{"formula": "CuPd6Sn", "sg": "P4/mmm", "xc": "ML-r2SCAN", "elastic constant (C11) [GPa]": 206}
{"formula": "Ta9TiGa2Re5", "sg": "Cmmm", "xc": "ML-r2SCAN+rVV10", "formation energy with spin-orbit coupling [eV/atom]": -0.34}
{"formula": "Ba2Mn2OS2F2", "sg": "I4/mmm", "xc": "ML-r2SCAN", "mean field temperature [K]": 421}
{"formula": "monoclinic CsNbF6", "sg": "#15", "xc": "ML-r2SCAN + spin-orbit coupling", "conduction spin splitting coefficient α [eV Å]": 0.0000}
{"formula": "orthorhombic YSe5Pd2", "sg": "#71", "xc": "ML-r2SCAN", "daylight through a 10 nm film [%]": 35.4}
{"formula": "rhombohedral Na2MnPt3", "sg": "#166", "xc": "ML-r2SCAN", "wavelength (dip in reflectance) [nm]": 558}
{"formula": "hexagonal RhBi", "sg": "#194", "xc": "ML-r2SCAN+rVV10", "cohesive energy [eV/atom]": 4.41}
{"formula": "monoclinic K2GeO2", "sg": "#5", "xc": "ML-r2SCAN", "hole Frohlich coupling": 5.9}
{"formula": "Sr6Mn2NiAu3", "sg": "Amm2", "xc": "ML-r2SCAN", "absorption of a small sphere in water (700 to 1350 nm) [μm²/μm³]": 7.69}
{"formula": "LaCuO2(O2)", "sg": "P-1", "xc": "ML-r2SCAN", "Debye temperature of the mean phonon frequency [K]": 657}
{"formula": "monoclinic SrCa4Au2", "sg": "#11", "xc": "ML-r2SCAN", "states at Fermi level with spin-orbit coupling [per eV per atom]": 0.81}
{"formula": "CsLaHgS3", "sg": "Cmcm", "xc": "ML-r2SCAN+rVV10 shifted to the HSE06 gap", "onset of direct absorption at 1 per μm [eV]": 3.00}